| Formula | Symmetry | Theory | Remark | Result |
|---|---|---|---|---|
| α-Ta(110) on a cubic GaAs(110) substrate | - | ML-r2SCAN+rVV10 with HSE06 band edges | this method failed a lab check | Schottky barrier to the conduction band 0.46 eV |
| RuLi2F6 | No. 136 | ML-r2SCAN0 | - | high-frequency dielectric constant 2.30 |